Approximate values from a learned model.

With ML-r²SCAN, we obtain for Ti2GeSi (Pmc21) an energy of formation of -0.71 eV/atom.

With ML-r²SCAN, we obtain for Ra2LaBiO6 (R-3) an energy of formation of -2.54 eV/atom.

With ML-r²SCAN, we obtain for SrCoSn8GeBi (Cmce) an energy of formation of -0.08 eV/atom.

With ML-r2SCAN+rVV10, we obtain for Ba2PdPt (R3m) an energy of formation of -0.64 eV/atom.

With ML-r²SCAN, we obtain for In6GaSn2 (C2/m) an energy of formation of 0.08 eV/atom.

Calculations on LiPtNp2S4 (Cmcm) with ML-r²SCAN yield an energy of formation of -1.65 eV/atom.

Calculations on Lu8Mg14Pa4Si18Pt7 (C2/m) with ML-r²SCAN yield an energy of formation of -0.74 eV/atom.

Calculations on AsO2 (Pbca) with ML-r²SCAN yield an energy of formation of -1.21 eV/atom.